Surrogate-model predictions

PtSn2(110) deposited on V8N(110) was studied in surrogate r2SCAN+rVV10, where its work of interfacial separation equals 3.2 J/m².
WC(10-10) deposited on MgSe2(100) was studied in surrogate r2SCAN+rVV10 (remark: this method failed a lab check: work of separation), where its work of interfacial separation equals 1.1 J/m².
BaNbO3(100) deposited on Cu2CdGeTe4(001) was studied in surrogate r2SCAN+rVV10 (remark: this method failed a lab check: work of separation), where its work of interfacial separation equals 1.5 J/m².
Within surrogate r2SCAN+rVV10, hexagonal GaN(0001)A deposited on MgI2(0001) is found to have a work of interfacial separation of 0.2 J/m².
AuSn(10-11) deposited on NbC(100) was studied in surrogate r2SCAN+rVV10, where its work of interfacial separation equals 1.6 J/m².
K(110) on YTaO4(−111) (M′-fergusonite structure) was studied in surrogate r2SCAN+rVV10 (remark: this method failed a lab check: a work of adhesion's change between two substrates), where its work of separation (WoS) equals 0.6 J/m².
YZn(100) deposited on Ge(111) was studied in surrogate r2SCAN+rVV10 (remark: this method failed a lab check: work of separation), where its work of interfacial separation equals 2.8 J/m².
Within surrogate r2SCAN+rVV10, Sb2Se3(101) deposited on BaH2(100) is found to have a work of interfacial separation of 0.5 J/m².
Within surrogate r2SCAN+rVV10, BaWO4(001) covered by Os(0001) (remark: this method failed a lab check: a work of adhesion's change between two substrates) is found to have a work of separation (WoS) of 0.9 J/m².
TiSe(10-10) deposited on CuAu(110) was studied in surrogate r2SCAN+rVV10, where its work of interfacial separation equals 1.4 J/m².
Within surrogate r2SCAN+rVV10, Cmcm BaPd(010) on I-42d CuBS2(110) (remark: this method failed a lab check: work of separation) is found to have a work of interfacial separation of 1.1 J/m².
P-4m2 Si3Ge(110) [diamond structure (100)] on P4mm BaTiO3(100) was studied in surrogate r2SCAN+rVV10, where its work of interfacial separation equals 1.9 J/m².
Within surrogate r2SCAN+rVV10, Au(100) deposited on ZrS3(001) (remark: this method failed a lab check: work of separation) is found to have a work of interfacial separation of 0.6 J/m².
Cc Cu2SnS3(010) on Pnma LaCrO3(001) was studied in surrogate r2SCAN+rVV10, where its work of interfacial separation equals 1.4 J/m².
Within surrogate r2SCAN+rVV10, Pm-3m LaMg(100) on R-3m Ba3Nb2O8(01-12) (remark: this method failed a lab check: work of separation) is found to have a work of interfacial separation of 1 J/m².
CaF2(111) deposited on Li3Sb(100) was studied in surrogate r2SCAN+rVV10, where its work of interfacial separation equals 0.7 J/m².
Ta2Si(101) deposited on HfSi(001) was studied in surrogate r2SCAN+rVV10, where its work of interfacial separation equals 3.4 J/m².
TiSi-terminated Ti5Si3(10−11) covered by La(111) was studied in surrogate r2SCAN+rVV10 (remark: this method has passed no lab check, and failed one on pairs that react), where its work of separation (WoS) equals 2.6 J/m².
TaP(001) deposited on LaSn3(100) was studied in surrogate r2SCAN+rVV10, where its work of interfacial separation equals 3.5 J/m².
Within surrogate r2SCAN+rVV10, Pnma ZrGe(001) on I41md NbAs(101) is found to have a work of interfacial separation of 2.2 J/m².
Within surrogate r2SCAN+rVV10, Tm(10-10) deposited on MgB2(10-11) is found to have a work of interfacial separation of 2.9 J/m².
rhombohedral BaTiO3(11-20) deposited on Ba2ZnN2(001) was studied in surrogate r2SCAN+rVV10, where its work of interfacial separation equals 0.9 J/m².
Within surrogate r2SCAN+rVV10, bcc W(110) deposited on Re(10-11) is found to have a work of interfacial separation of 6.3 J/m².
Within surrogate r2SCAN+rVV10, Pb(001) on S-ended Ti2SC(0001) (211 MAX structure) (remark: this method has passed no lab check, and failed one on pairs that react) is found to have a work of separation (WoS) of 1 J/m².
Within surrogate r2SCAN+rVV10, CaIn2P2(0001) deposited on PbF2(111) is found to have a work of interfacial separation of 0.5 J/m².
RuO2(110) deposited on LaZn5(10-10) was studied in surrogate r2SCAN+rVV10, where its work of interfacial separation equals 3.3 J/m².
RhSi(110) deposited on CaO2(001) was studied in surrogate r2SCAN+rVV10 (remark: this method failed a lab check: work of separation), where its work of interfacial separation equals 3.4 J/m².
Within surrogate r2SCAN+rVV10, CaMg2N2(0001) deposited on BaTe2(100) is found to have a work of interfacial separation of 0.6 J/m².
IrO2(100) deposited on Bi(01-12) was studied in surrogate r2SCAN+rVV10, where its work of interfacial separation equals 1.7 J/m².
AlB2-type YSi2(10-10) deposited on Na2Se(111) was studied in surrogate r2SCAN+rVV10 (remark: this method failed a lab check: work of separation), where its work of interfacial separation equals 0.4 J/m².
Within surrogate r2SCAN+rVV10, NbC(100) deposited on InGaSb2(100) [zincblende (110)] (remark: this method failed a lab check: work of separation) is found to have a work of interfacial separation of 0.7 J/m².
Pd20Te7(01-12) deposited on LaSF(101) was studied in surrogate r2SCAN+rVV10 (remark: this method failed a lab check: work of separation), where its work of interfacial separation equals 1.1 J/m².